ML-r2SCAN+rVV10 gives amorphous Hf69Lu15Co8Mg8 oxide (remark: a learned potential made the glass) an average coordination number of the cations of 6.13.
ML-r2SCAN+rVV10 predicts that amorphous tin germanium zirconium oxide (Ge/(Sn+Ge+Zr) = 0.09, Zr/(Sn+Ge+Zr) = 0.06) (remark: a learned potential made the glass) has an average coordination number of the cations of 5.83.
ML-r2SCAN+rVV10 gives amorphous Al0.39Ti0.33Hf0.28Ox (remark: a learned potential made the glass) an average coordination number of the cations of 5.49.
ML-r2SCAN+rVV10 gives amorphous Al57Au43 oxynitride with 15% N (remark: a learned potential made the glass) an average coordination number of the cations of 4.64.
ML-r2SCAN+rVV10 predicts that amorphous hafnium lanthanum oxynitride (Hf0.92La0.08O0.784N0.784) (remark: a learned potential made the glass) has an average coordination number of the cations of 5.91.
ML-r2SCAN+rVV10 predicts that amorphous Si0.74Ca0.21K0.05Ox (remark: a learned potential made the glass) has an average coordination number of the cations of 4.55.
ML-r2SCAN+rVV10 gives amorphous silicon calcium oxynitride (Si0.89Ca0.11O1.129N0.507) (remark: a learned potential made the glass) an average coordination number of the cations of 4.20.
ML-r2SCAN+rVV10 gives amorphous silicon boron calcium oxynitride (Si0.76B0.17Ca0.07O1.23N0.41) (remark: a learned potential made the glass) an average coordination number of the cations of 3.93.
ML-r2SCAN+rVV10 gives amorphous Zr0.61Si0.36Zn0.03Ox (remark: a learned potential made the glass) an average coordination number of the cations of 5.42.
ML-r2SCAN+rVV10 gives amorphous Zn0.68Si0.17Al0.15Ox (remark: a learned potential made the glass) an average coordination number of the cations of 4.17.
ML-r2SCAN+rVV10 gives amorphous HfAlSiGaOx (Hf:Al:Si:Ga = 80:8:6:6) (remark: a learned potential made the glass) an average coordination number of the cations of 6.03.
ML-r2SCAN+rVV10 gives amorphous TiSrOx (Ti:Sr = 81:19) (remark: a learned potential made the glass) an average coordination number of the cations of 6.03.